Learned estimates of DFT results for materials that may not exist (not simulated directly).

Calculations on Ge–Mg–O glass (21.3 at.% Ge, 18.1 at.% Mg and 60.6 at.% O) with ML-HSE (remark: a learned potential made the glass) yield an estimated energy gap including band tails of 4.55 eV. With ML-HSE, we obtain for amorphous Mg59Si27Al14 oxide (remark: a learned potential made the glass) an estimated energy gap including band tails of 5.06 eV. Calculations on GeAsSbSe glass (atomic ratio Ge:As:Sb:Se = 16:4:8:72) with ML-r2SCAN+D3 (remark: a learned potential made the glass) yield an estimated band gap excluding tail states of 1.66 eV. With ML-HSE, we obtain for GeSiSe glass (atomic ratio Ge:Si:Se = 45:14:41) (remark: a learned potential made the glass) an estimated band gap excluding tail states of 1.73 eV. Calculations on GaSbTeSe glass (atomic ratio Ga:Sb:Te:Se = 14:13:49:24) with ML-HSE (remark: a learned potential made the glass) yield an estimated band gap excluding tail states of 1.36 eV. Calculations on AsS glass (atomic ratio As:S = 53:47) with ML-r2SCAN+D3 (remark: a learned potential made the glass) yield an estimated band gap excluding tail states of 1.85 eV. With ML-HSE, we obtain for amorphous Sb14Ga10Te76 (remark: a learned potential made the glass) an estimated band gap excluding tail states of 1.18 eV. With ML-r²SCAN, we obtain for Si–Al–Y–O–N glass (21.5 at.% Si, 11.9 at.% Al, 5 at.% Y, 48 at.% O and 13.6 at.% N) (remark: a learned potential made the glass) an estimated energy gap including band tails of 3.70 eV. Calculations on GaGeSiSeS glass (atomic ratio Ga:Ge:Si:Se:S = 34:12:11:6:37) with ML-r2SCAN+D3 (remark: a learned potential made the glass) yield an estimated band gap excluding tail states of 1.82 eV. With ML-r²SCAN, we obtain for amorphous Al65Mg23La7Si5 oxide (remark: a learned potential made the glass) an estimated energy gap including band tails of 3.99 eV. Calculations on Sr–Si–O–N glass (24.4 at.% Sr, 20.8 at.% Si, 32.9 at.% O and 22 at.% N) with ML-r²SCAN (remark: a learned potential made the glass) yield an estimated energy gap including band tails of 2.53 eV. With ML-r²SCAN, we obtain for amorphous Si54Mg46 oxynitride with 10% N (remark: a learned potential made the glass) an estimated energy gap including band tails of 3.66 eV. Calculations on Si–Ta–Ti–O–N glass (19.1 at.% Si, 11.1 at.% Ta, 4.5 at.% Ti, 45.7 at.% O and 19.6 at.% N) with ML-HSE (remark: a learned potential made the glass) yield an estimated energy gap including band tails of 3.19 eV. Calculations on GeSiTeSe glass (atomic ratio Ge:Si:Te:Se = 15:26:27:32) with ML-HSE (remark: a learned potential made the glass) yield an estimated band gap excluding tail states of 1.98 eV. With ML-HSE, we obtain for Si–Mg–La–O–N glass (26 at.% Si, 9.4 at.% Mg, 2.3 at.% La, 57.3 at.% O and 5 at.% N) (remark: a learned potential made the glass) an estimated energy gap including band tails of 4.92 eV. With ML-HSE, we obtain for La–Si–O–N glass (24.9 at.% La, 13.4 at.% Si, 56.8 at.% O and 4.9 at.% N) (remark: a learned potential made the glass) an estimated energy gap including band tails of 4.72 eV.